Calculated results with some random noise added

{"compound": "TiO2", "space_group": "#141", "system": "vacancy-mediated S diffusion on the O sublattice, anatase, 2+ charge state", "method": "approximate r2SCAN meta-GGA", "migration barrier (in all three dimensions) [eV]": 2.37}